Machine-learning estimates, not calculations

| Crystal | Method | Remark | Result |
|---|---|---|---|
| Fd-3m NdPt2(110) on P63/mmc Pm(0001) | ML-estimated r2SCAN+rVV10 | - | work of separation (WoS) 3.2 J/m2 |
| δ-NbN(100)/SnS₂(0001) | ML-estimated r2SCAN+rVV10 | this method failed a lab check: work of separation | work of separation (WoS) 1.25 J/m2 |
| Hf₂Te(001)/ZrN(100) | ML-estimated r2SCAN+rVV10 | - | work of separation (WoS) 1.32 J/m2 |
| Co₂AlSi₂(0001)/Ir(111) | ML-estimated r2SCAN+rVV10 | - | work of separation (WoS) 4.56 J/m2 |
| Fm-3m Co(110) on Pnma SrY2O4(100) | ML-estimated r2SCAN+rVV10 | this method failed a lab check: work of separation | work of separation (WoS) 1.09 J/m2 |
| YF₃(010)/RuSb₂(110) | ML-estimated r2SCAN+rVV10 | - | work of separation (WoS) 0.33 J/m2 |
| Mo(110)/ScB₂(112̄0) | ML-estimated r2SCAN+rVV10 | - | work of separation (WoS) 4.33 J/m2 |
| Zr₅Ge₃(0001)/PtIn₂(111) | ML-estimated r2SCAN+rVV10 | - | work of separation (WoS) 3.01 J/m2 |
| R-3c LaAlO3(0001) on C2/c ZnSiO3(100) | ML-estimated r2SCAN+rVV10 | - | work of separation (WoS) 1.71 J/m2 |
| diamond-type C(001) covered by Ru(0001) | ML-estimated r2SCAN+rVV10 | this method failed its lab check | interfacial cleavage energy 3.98 J/m2 |
| HfW₂(110)/V₆Si₅(011) | ML-estimated r2SCAN+rVV10 | - | work of separation (WoS) 4.65 J/m2 |
| LaNi₂(111)/RbCaF₃(110) | ML-estimated r2SCAN+rVV10 | this method failed a lab check: work of separation | work of separation (WoS) 0.8 J/m2 |
| Pt(111)/LaRu₂(111) | ML-estimated r2SCAN+rVV10 | - | work of separation (WoS) 3.87 J/m2 |
| Pm-3n Mo3Si(110) on Pm-3m Ti3AlN(100) | ML-estimated r2SCAN+rVV10 | - | work of separation (WoS) 3.82 J/m2 |
| I4/mcm W5Si3(100) on P213 RuGe(100) | ML-estimated r2SCAN+rVV10 | this method failed a lab check: work of separation | work of separation (WoS) 3.38 J/m2 |
| Al(111)/ThRh₃(100) | ML-estimated r2SCAN+rVV10 | - | work of separation (WoS) 5.47 J/m2 |
| Pm-3m HfIr3(111) on Fm-3m Co2FeAl(110) | ML-estimated r2SCAN+rVV10 | - | work of separation (WoS) 4.62 J/m2 |
| cubic GaN(100)/BeO(112̄0) | ML-estimated r2SCAN+rVV10 | - | work of separation (WoS) 2.76 J/m2 |
| Fd-3m C(100) on Cmc21 Rb2S3(010) | ML-estimated r2SCAN+rVV10 | - | work of separation (WoS) 2.77 J/m2 |
| P63/mmc Re(10-11) on Fm-3m Al(110) | ML-estimated r2SCAN+rVV10 | - | work of separation (WoS) 4.23 J/m2 |
| La₂TiO₅(001)/cubic ZnS(100) | ML-estimated r2SCAN+rVV10 | - | work of separation (WoS) 1.3 J/m2 |
| CuAlS₂(101)/CaPtF₆(011̄2) | ML-estimated r2SCAN+rVV10 | - | work of separation (WoS) 0.89 J/m2 |
| Fm-3m Ni(111) on P-3m1 BaMg2Sb2(0001) | ML-estimated r2SCAN+rVV10 | this method failed a lab check: work of separation | work of separation (WoS) 1.95 J/m2 |
| YGa₂(0001)/Ni₃B(010) | ML-estimated r2SCAN+rVV10 | - | work of separation (WoS) 3.71 J/m2 |